Estimates from a network trained on simulations (not first-principles results).

[ML-DFT-r2SCAN] rhombohedral Hf2 O12 P3 Rb1 (R-3c, rhombohedral), temperature: 300 K: isotopically pure lattice thermal conductivity = 1.63 W m⁻¹ K⁻¹
[an ML model of a dielectric-dependent hybrid + SOC] PbHfO3/CaTiO3 on NaTaO3(001) (remark: this method failed a lab check): valence band offset of the first layer with respect to the second layer = 0.92 eV
[an ML model of a dielectric-dependent hybrid + SOC] Ba0.5Pb0.5HfO3/Ba0.5Pb0.5SnO3 on BaZr0.25Ti0.75O3(001) (remark: this method failed a lab check): conduction band offset of the second layer with respect to the first layer = -1.51 eV
[ML-DFT-r2SCAN] triclinic Ag4 Er2 Hf1 Zn1 (P-1, triclinic), neutral vacant Er site (VEr), at the Er-rich extreme: E_form = 2.26 eV
[ML-DFT-r2SCAN] tetragonal Si1 Sn1 Zr4 (P4/mcc, tetragonal): unscreened plasma frequency = 3.06 eV
[an ML model of a dielectric-dependent hybrid + SOC] KTa0.5Sb0.5O3/KNbO3 on AgNbO3(001) (remark: this method failed a lab check): valence band offset of the first layer with respect to the second layer = -0.53 eV
[ML-DFT-r2SCAN] orthorhombic Gd5 O12 Y3 (I212121, orthorhombic): m_h = 5.9 mₑ
[ML-DFT-r2SCAN] rhombohedral In1 S5 Sc1 Sr2 (R-3, rhombohedral): E_form = -1.91 eV atom⁻¹